Neural-network predictions for possibly hypothetical materials (not first-principles results).

Q: What does ML-HSE06 with spin-orbit coupling where it matters give for La$_2$CuSbSe$_4$S [Pnma] (carriers: electrons)?
A: The CBM effective mass is 0.54 mₑ.

Q: What does ML-HSE06 + SOC give for Si0.71875Ge0.28125/Si0.25Ge0.75 on Sn0.5Ge0.5(001) (remark: this method failed a lab check)?
A: The VBM of the first layer relative to the second layer is -0.19 eV.

Task: estimate the ML-r²SCAN+rVV10 with HSE06 band edges result for Pmc21 AlInN2(010) [wurtzite (10-10)] on I41/amd BaCu2O2(100).
Answer: VBM of the film relative to the substrate -0.41 eV

Task: estimate the ML-r²SCAN result for the Mn–Si exchange defect in ScMnSi [Pnma] (charge: 0).
Answer: ΔE for site exchange of a nearby atom pair 2.20 eV

Task: estimate the ML-r²SCAN+rVV10 with HSE06 band edges result for hexagonal Tm(0001) deposited on scheelite-type HfGeO$_4$(001) (remark: this method failed a lab check; 4f levels left out).
Answer: n-SBH 1.28 eV

Q: What does ML-r²SCAN+rVV10 with HSE06 band edges give for the orthorhombic CaTiO$_3$(010)/cubic MgSe$_2$(100) interface?
A: The VBM of the film relative to the substrate is -2.39 eV.

Task: estimate the ML-r²SCAN+rVV10 result for InSn4Se4S3 [Fm-3m].
Answer: E$_{form}$ -0.45 eV/atom

Q: What does ML-r²SCAN+rVV10 give for NiCo$_2$Pt$_{12}$ [R-3]?
A: The estimated bandgap energy is 0.00 eV.

Q: What does ML-r²SCAN give for the Zn–Bi exchange defect in Au$_6$ZnBi [P4/mmm] (charge: 0)?
A: The ΔE for site exchange of a nearby atom pair is 0.32 eV.

Task: estimate the ML-r²SCAN result for the Os$_3$Y/a-Al$_2$O$_3$ interface, interfacial oxygen 7 nm⁻² (remark: a learned potential made the glass).
Answer: unrelaxed work of separation 2.62 J m-2

Q: What does ML-r²SCAN give for MnV$_4$Co$_2$Cu [Pnma]?
A: The estimated bandgap energy is 0.00 eV.

Q: What does ML-r²SCAN give for Sr$_2$Zn$_4$PbO$_8$(010) [P1]?
A: The surface energy per unit area is 0.93 J m-2.

Task: estimate the ML-r²SCAN result for Ce$_3$Sn$_5$ [Cmcm].
Answer: ħω_p 2.04 eV

Task: estimate the ML-r²SCAN, quasi-harmonic to first order result for Ti$_{15}$PdSi$_{16}$ [R3].
Answer: mean linear thermal expansion coefficient at 300 K from r2SCAN 8.7 ×10⁻⁶ K⁻¹

Task: estimate the ML-r²SCAN result for Ti$_5$Ir [Cmmm].
Answer: estimated bandgap energy 0.00 eV

Task: estimate the ML-r²SCAN result for the crystalline AuPt/a-HfO$_2$ interface, interfacial oxygen 2 nm⁻² (remark: a learned potential made the glass).
Answer: unrelaxed work of separation 1.83 J m-2

Task: estimate the ML-r²SCAN+U+rVV10 result for Tl$_2$ErCl$_5$ [P4/mmm] (remark: 4f levels left out).
Answer: estimated bandgap energy 3.90 eV

Q: What does ML-r²SCAN give for NiAs on top of GaAs(100)?
A: The interfacial energy per unit area (γ$_{int}$) is 1.00 J m-2.

Task: estimate the ML-r²SCAN+rVV10 result for ZrTaOs$_2$ [Fm-3m].
Answer: E$_{form}$ -0.40 eV/atom

Task: estimate the ML-r²SCAN+rVV10 result for the (10-10) surface of Y5Si3 [P63/mcm].
Answer: surface energy per unit area 1.49 J m-2

Task: estimate the ML-r²SCAN+rVV10 result for AlMoSeS$_4$ [P1].
Answer: E$_{form}$ -0.81 eV/atom

Task: estimate the ML-r²SCAN result for lithium decahydrodecaborate [P6$_4$22].
Answer: hole effective mass 10.1 mₑ

Q: What does ML-r²SCAN+U give for CaTaWO6 [P42nm] (remark: without LO-TO splitting)?
A: The ω$_{max}$(Γ) is 882 cm-1.

Q: What does ML-r²SCAN give for the (001) surface of Na4Cu3Co3Se2O16 [Cm]?
A: The surface energy per unit area is 0.64 J m-2.